Approximate values from a learned model for real and hypothetical materials (not simulated directly)

Calculations on hexagonal InAlPt4Si2 (P-6m2, hexagonal) with ML-r²SCAN yield a mean imaginary part of the interband dielectric function from 800 to 2500 nm of 14.1.
With ML-r²SCAN, we obtain for triclinic BiMg4As3O16 (P-1, triclinic) an electron effective mass me* along the c direction of 1.40 m_0.
With ML-r²SCAN, we obtain for Ru2CrZn (P4/mmm) a ħω of the lowest plasmon of 15.8 eV.
Calculations on hexagonal Al6HfSc2 (P6/mmm, hexagonal) with ML-r²SCAN yield an absorption cross section per unit volume of a small sphere in water from 700 to 1350 nm of 5.35 μm²/μm³.
Calculations on trigonal Ti2BN (P-3m1, trigonal) with ML-r²SCAN yield a longitudinal sound velocity of 9.70 km s⁻¹.
With ML-r²SCAN, we obtain for Li2ZnCuS3 (Amm2) a net magnetization of 0.001 μB/atom.
Calculations on Rh vacancy in KRhPbH6 (F-43m) with ML-DD-RSH-CAM (remark: further charges may be stable) yield a (1-/0) defect level below the bottom of the conduction band of 1.24 eV.
Calculations on Ni2MnS3 (P21/m) with ML-r2SCAN+rVV10 yield a negative ratio of transverse to axial strain of 0.251.